FeLaSe3(10-10) surface (R-3c, no. 167), from the bulk band edges; ML-HSE06 hybrid DFT; ionization potential: 5.32 eV
CdZn2O3 (Cc), (110) surface, from the bulk band edges; ML-r2SCAN+rVV10; ionization potential: 5.85 eV
CsSeO3F (P21/c), (010) surface, from the bulk band edges; ML-HSE06 hybrid DFT; ionization potential: 8.71 eV
CHf2N4(0001) surface (P-3m1, no. 164), from the bulk band edges; ML-r2SCAN meta-GGA; ionization potential: 6.42 eV
C2Na2O6Sr(01-15) surface (R-3, no. 148), from the bulk band edges; ML-r2SCAN meta-GGA; ionization potential: 5.61 eV
AuO4P(11-1) surface (C2/c, no. 15), from the bulk band edges; ML-HSE06 hybrid DFT; ionization potential: 8.89 eV
InAlP2 (R3m), (11-20) surface, from the bulk band edges; ML-HSE06 hybrid DFT; ionization potential: 5.72 eV
MgGa2Se4 (I-43d), (100) surface, from the bulk band edges; ML-HSE06 hybrid DFT; ionization potential: 7.15 eV
Nb2Ir2GaSb (I-42d), (001) surface, from the bulk band edges; ML-HSE06 hybrid DFT; ionization potential: 4.70 eV
C9H10GeWO3(001) surface (P2_1, no. 4), from the bulk band edges; ML-HSE06 hybrid DFT; ionization potential: 5.67 eV
LuO4P(11-21) surface (P6_222, no. 180), from the bulk band edges; ML-HSE06 hybrid DFT; ionization potential: 8.98 eV
CoPS (Pbca), (021) surface, from the bulk band edges; ML-HSE06 hybrid DFT; ionization potential: 6.14 eV
BaMnO8V2(10-10) surface (P-3, no. 147), from the bulk band edges; ML-HSE06 hybrid DFT; ionization potential: 9.45 eV
Ca2ScSbO6 (P21/c), (010) surface, from the bulk band edges; ML-r2SCAN meta-GGA; ionization potential: 7.08 eV
HgO7Th3(121) surface (P2_1/m, no. 11), from the bulk band edges; ML-HSE06 hybrid DFT; ionization potential: 6.65 eV
HgGa2S2 (P3m1), (11-20) surface, from the bulk band edges; ML-HSE06 hybrid DFT; ionization potential: 5.52 eV
Al2BInS6(10-10) surface (P3_1, no. 144), from the bulk band edges; ML-HSE06 hybrid DFT; ionization potential: 6.98 eV
GeSb2Zn(103) surface (I-42d, no. 122), from the bulk band edges; ML-HSE06 hybrid DFT; ionization potential: 4.63 eV
Ca9I8O16Si4Sn3(2-10) surface (P1, no. 1), from the bulk band edges; ML-HSE06 hybrid DFT; ionization potential: 6.08 eV
AlMnO3(11-20) surface (P-31m, no. 162), from the bulk band edges; ML-HSE06 hybrid DFT; ionization potential: 7.11 eV
FNbO7Sb2(110) surface (Cmmm, no. 65), from the bulk band edges; ML-r2SCAN meta-GGA; ionization potential: 8.55 eV
MgNiO8S2(100) surface (P-1, no. 2), from the bulk band edges; ML-r2SCAN meta-GGA; ionization potential: 8.52 eV
Cs2UTe4 (C2/c), (10-1) surface, from the bulk band edges; ML-r2SCAN+rVV10; ionization potential: 4.11 eV
BaCuLaO3(001) surface (Pnma, no. 62), from the bulk band edges; ML-HSE06 hybrid DFT; ionization potential: 3.50 eV